Machine-learning estimates, not calculations

When rhombohedral Ba₃V₂O₈(011̄2) covered by orthorhombic ZnAs(010) is calculated with ML-estimated r2SCAN+rVV10, the work of separation is 0.68 J/m2.

When tetragonal La₂BiO₂(103) covered by hexagonal NbN(101̄1) is calculated with ML-estimated r2SCAN+rVV10, the work of separation is 2.01 J/m2.

We ran ML-estimated r2SCAN+rVV10 on cubic PbS(111) covered by hexagonal Si₃N₄(101̄0) and found that its work of separation is 2.18 J/m2.

We ran ML-estimated r2SCAN+rVV10 on cubic Li(110) covered by cubic NiMnSb(100) and found that its work of separation is 2.15 J/m2.

When Pbcn W2C(111) on P2/c InTaO4(11-1) is calculated with ML-estimated r2SCAN+rVV10 (remark: this method failed a lab check: work of separation), the work of separation is 2.39 J/m2.

When trigonal MgBe₂N₂(101̄1) covered by tetragonal TiAlN₂(001) [rock salt (100)] is calculated with ML-estimated r2SCAN+rVV10 (remark: this method failed a lab check: work of separation), the work of separation is 2.09 J/m2.

We ran ML-estimated r2SCAN+rVV10 on trigonal MgBr₂(0001) covered by cubic K₂SiF₆(111) and found that its work of separation is 0.18 J/m2.

We ran ML-estimated r2SCAN+rVV10 on C2/m NbSb2(10-1) on I4/mcm V5Si3(100) and found that its work of separation is 2.71 J/m2.

When cubic ZrRh₃(111) covered by tetragonal TiAl(110) is calculated with ML-estimated r2SCAN+rVV10, the work of separation is 4.37 J/m2.

When orthorhombic InS(010) covered by hexagonal Ti₅Si₃(101̄1) is calculated with ML-estimated r2SCAN+rVV10 (remark: this method failed a lab check: work of separation), the work of separation is 3.03 J/m2.

When cubic RuSi(100) covered by hexagonal Re(0001) is calculated with ML-estimated r2SCAN+rVV10 (remark: this method failed a lab check: work of separation), the work of separation is 4.66 J/m2.

We ran ML-estimated r2SCAN+rVV10 on tetragonal ZrGeO₄(112) covered by cubic Nb(100) (remark: this method failed a lab check: work of separation) and found that its work of separation is 3.34 J/m2.

We ran ML-estimated r2SCAN+rVV10 on tetragonal Cu₂CdSiTe₄(001) covered by rhombohedral KNdS₂(101̄4) and found that its work of separation is 0.59 J/m2.

When F-43m AlP(100) on I-42m Cu2ZnGeS4(110) is calculated with ML-estimated r2SCAN+rVV10, the work of separation is 1.07 J/m2.

We ran ML-estimated r2SCAN+rVV10 on Ti-terminated Ti₃SiC₂(0001) covered by Ce(111) (remark: this method has passed no lab check, and failed one on pairs that react) and found that its work of separation is 2.9 J/m2.

When orthorhombic Zr₃AlN(021) covered by monoclinic TaSe₃(102̄) is calculated with ML-estimated r2SCAN+rVV10, the work of separation is 2.53 J/m2.